Estimates, from a fitted model

# ML-estimated Debye temperature [kelvins]; ML-estimated melting point T_m [K]; ML-estimated thermal conductivity [W/(m K)]
Cu0.03TaS1.95O0.05 245 1600 5.6
La0.95Gd0.05MnO3.15 443 2000 6.8
TaPdO5 385 1500 6.7
ErAl3Ni2 436 1700 29.4
MnNiBi 227 1100 20.0
Mn3SiPt [P213] 376 1500 7.2
O4FeSi3 610 1400 6.0
BaNiGe3 313 1200 27.3
Li2.6Al0.4 360 520 42.0
BaSr2Sb2 179 1600 1.93
Ni2C [Pbcn] 445 1400 25.4
LaRh3Cd2 263 1600 24.6
Pt0.87Sn0.13 [Fm-3m] 214 1700 20.5
Ti3Os7 354 2500 14.5
YbCu3.51Ga8.49 320 930 31.2
SrGa 232 1100 11.3
InFe3Se2 232 1100 3.04
CaFeSi 379 1500 5.7
KFeAs 242 1200 4.98
Be3Al2Sn6O18 587 1900 7.0
LaCuAl3 415 1500 39.2
YPtGe 284 1900 15.2
LuScCu4 [F-43m] 283 1200 38.0
YSc2Ni9 397 1600 19.6
KBi 127 820 4.20
NdW 175 1700 13.9
CoAsP 563 1400 14.7
CsCd2 107 560 7.5
Mn2.66Co0.1Rh4.9B2 360 1600 13.5
Au2Pd3B 214 1200 46.1
LaBr 202 1400 18.5
CdPt8 236 1800 53